Machine-learning estimates, not calculations

{"compound": "Pd (111) grown on OsP2 (010)", "method": "ML-r2SCAN+rVV10", "remark": "this method failed a lab check: work of separation", "work of separation [J/m²]": 3.63}
{"compound": "Pd16S7 (110) grown on RbI (110)", "method": "ML-r2SCAN+rVV10", "remark": "this method failed a lab check: work of separation", "work of separation [J/m²]": 0.75}
{"compound": "CuPd (110) on YAlO3 (100) (orthorhombic perovskite type)", "method": "ML-r2SCAN+rVV10", "remark": "this method failed a lab check: a work of adhesion's change between two substrates", "work of separation [J/m²]": 1.33}
{"compound": "I-4 Ti3Ge(101) on Pm-3m HfRu(110)", "method": "ML-r2SCAN+rVV10", "work of separation [J/m²]": 3.73}
{"compound": "Cmcm YGe(010) on Cmcm NbB(001)", "method": "ML-r2SCAN+rVV10", "work of separation [J/m²]": 3.21}
{"compound": "ScPd3 (111) grown on NbIr (101)", "method": "ML-r2SCAN+rVV10", "work of separation [J/m²]": 4.24}
{"compound": "LaZn (110) grown on CaNb2O6 (100)", "method": "ML-r2SCAN+rVV10", "remark": "this method failed a lab check: work of separation", "work of separation [J/m²]": 1.52}
{"compound": "NiSi (001) grown on TaGe2 (10-10)", "method": "ML-r2SCAN+rVV10", "work of separation [J/m²]": 3.37}
{"compound": "F-43m GaAs(110) on I4/mmm Sr2TiO4(001)", "method": "ML-r2SCAN+rVV10", "work of separation [J/m²]": 0.5}
{"compound": "ZrSi (001) grown on Ta2N (10-10)", "method": "ML-r2SCAN+rVV10", "work of separation [J/m²]": 3.46}
{"compound": "Li2O (111) grown on CdF2 (111)", "method": "ML-r2SCAN+rVV10", "work of separation [J/m²]": 0.56}
{"compound": "InVO4 (010) grown on HfSiO4 (100)", "method": "ML-r2SCAN+rVV10", "work of separation [J/m²]": 2.34}
{"compound": "Ti3SiC2 (10-12) grown on AuI (001)", "method": "ML-r2SCAN+rVV10", "remark": "this method failed a lab check: work of separation", "work of separation [J/m²]": 0.73}
{"compound": "CoAl (100) grown on SrPd5 (0001)", "method": "ML-r2SCAN+rVV10", "work of separation [J/m²]": 4.98}
{"compound": "P-62m TaN(10-10) on Fm-3m KI(110)", "method": "ML-r2SCAN+rVV10", "remark": "this method failed a lab check: work of separation", "work of separation [J/m²]": 0.93}
{"compound": "P21/m ZrSe3(001) on R-3m Ba3P2O8(0001)", "method": "ML-r2SCAN+rVV10", "work of separation [J/m²]": 0.28}
{"compound": "Ti2InN (0001) grown on Hf2S (0001)", "method": "ML-r2SCAN+rVV10", "work of separation [J/m²]": 4.09}
{"compound": "CdAs2O6 (10-10) grown on Si2CN4 (100)", "method": "ML-r2SCAN+rVV10", "work of separation [J/m²]": 1.76}
{"compound": "P63mc Ru7B3(10-10) on Pm-3m ScRh3(100)", "method": "ML-r2SCAN+rVV10", "work of separation [J/m²]": 4.46}
{"compound": "NiSi (011) grown on MgV2O6 (001)", "method": "ML-r2SCAN+rVV10", "remark": "this method failed a lab check: work of separation", "work of separation [J/m²]": 1.09}
{"compound": "P-3m1 Sc2C(01-11) on Pm-3m HfIr3(100)", "method": "ML-r2SCAN+rVV10", "work of separation [J/m²]": 4.4}
{"compound": "HfH2 (112) grown on Ru (10-10)", "method": "ML-r2SCAN+rVV10", "work of separation [J/m²]": 3.67}
{"compound": "cubic TaN (100) grown on YMg (110)", "method": "ML-r2SCAN+rVV10", "work of separation [J/m²]": 2.51}
{"compound": "AgGaTe2 (110) grown on As2Se3 (010)", "method": "ML-r2SCAN+rVV10", "work of separation [J/m²]": 0.29}